Machine-learning estimates, not calculations

Compound & Space group & System & Method & Remark & Result \\
\hline
cubic CaF2 & - & Al at a Ca site paired with a H_i interstitial & ML-estimated HSE06 & shallow levels aren't counted & CBM-referenced depth of ε(0/-2) 0.06 eV \\
4H-SiC & - & nearest-neighbour configuration of Zn on the C sublattice and the Si vacancy & ML-estimated HSE06 & - & binding energy of the -1 complex 3.83 eV \\
litharge-type SnO & - & S_O bound to a nearest-neighbour O vacancy in the 0 charge state & ML-predicted r2SCAN & - & energy barrier for diffusion (excluding formation) 2.05 eV \\
zinc-blende ZnSe & - & interstitial Hf atom [+4] & ML-predicted HSE06 & - & migration enthalpy 1.82 eV \\
diamond-cubic Ge & Fd-3m & V_Ge-K_i complex & ML-estimated HSE06 & shallow levels aren't counted & thermodynamic -2/-3 level above the valence band 0.5 eV \\
cubic Y2O3 & Ia-3 & nearest-neighbour pair of one Li atom in an interstitial position and Zr occupying one Y site & ML-HSE06 & shallow levels aren't counted & 0/-1 level below the conduction band minimum 0.04 eV \\
zinc-blende GaSb & - & first-neighbour pair formed by Be substituting for Ga and Fe at a site normally held by Ga & ML-predicted HSE06 & shallow levels aren't counted & thermodynamic charge transition level (-1/-2) from the valence band 0.14 eV \\
GeO2 & - & O-site C with an adjacent O vacancy in the +2 charge state, α-quartz & surrogate HSE06 & - & activation energy for migration 2.9 eV \\
o-HfO2 & Pca21 & Nb_Hf-V_O pair & ML-predicted HSE06 & shallow levels aren't counted & energy of the -4/-5 transition above the valence band top 5.91 eV \\
crystalline InGaZnO4, with Ga and Zn ordered in rows & - & Ge_Zn substitutional defect next to substitutional Li on the Ga site & surrogate HSE06 & - & binding energy (attraction positive) for Ge_Zn(+2) + Li_Ga(-2) → Ge_Zn–Li_Ga(0) 1.55 eV \\
rutile TiO2 & P42/mnm & Ga_Ti-Si_O pair & surrogate HSE06 & - & energy lowering upon pairing, Ga_Ti(-1) + Si_O(+2) → Ga_Ti–Si_O(+1) 0.87 eV \\
periclase (MgO) & - & complex of an interstitial N atom and B substituting for Mg at nearest-neighbour separation & ML-estimated HSE06 & - & complex binding energy for total charge +1 1.77 eV \\